In₀.₂₅Ga₀.₇₅As₀.₂₅Sb₀.₇₅/In₀.₁₂₅Ga₀.₈₇₅As₀.₁₂₅Sb₀.₈₇₅ heterojunction on a (001) InP substrate by ML-HSE06 with spin–orbit coupling (remark: this method failed a lab check) => electron barrier from the first layer into the second 0.17 eV
Ge₀.₄₃₇₅Si₀.₅₆₂₅/AlP₀.₆₈₇₅As₀.₃₁₂₅ heterojunction on a (110) Si₀.₅₆₂₅Ge₀.₄₃₇₅ substrate by ML-HSE06 with spin–orbit coupling (remark: this method failed a lab check) => electron barrier from the first layer into the second -0.11 eV
AlSb₀.₅As₀.₅/Al₀.₉₃₇₅Ga₀.₀₆₂₅As₀.₈₇₅P₀.₁₂₅ heterojunction on a (110) InP substrate by ML-HSE06 with spin–orbit coupling (remark: this method failed a lab check) => electron barrier from the first layer into the second -0.18 eV
Ge/Al₀.₄₃₇₅Ga₀.₅₆₂₅As₀.₅Sb₀.₅ heterojunction on a (001) GaAs substrate by ML-HSE06 with spin–orbit coupling (remark: this method failed a lab check) => electron barrier from the first layer into the second 0.20 eV
Zn₀.₈₇₅Cd₀.₁₂₅Se₀.₆₈₇₅Te₀.₃₁₂₅/Mg₀.₆₈₇₅Cd₀.₃₁₂₅S heterojunction on a (001) Cd₀.₃₁₂₅Mg₀.₆₈₇₅S substrate by ML-HSE06 with spin–orbit coupling (remark: this method failed a lab check) => electron barrier from the first layer into the second 0.07 eV
In₀.₃₇₅Al₀.₆₂₅As₀.₆₂₅P₀.₃₇₅/GaP₀.₀₆₂₅As₀.₉₃₇₅ heterojunction on a (001) Ge substrate by ML-HSE06 with spin–orbit coupling (remark: this method failed a lab check) => electron barrier from the first layer into the second -0.19 eV
In₀.₃₁₂₅Al₀.₆₈₇₅P₀.₈₇₅Sb₀.₁₂₅/GaAs heterojunction on a (001) AlAs₀.₁₂₅P₀.₈₇₅ substrate by ML-HSE06 with spin–orbit coupling (remark: this method failed a lab check) => electron barrier from the first layer into the second 0.36 eV
In0.25Ga0.75As/Zn0.5625Mg0.4375Te on InAs(110) by ML-HSE06 with spin–orbit coupling (remark: this method failed a lab check) => electron barrier from the first layer into the second 1.72 eV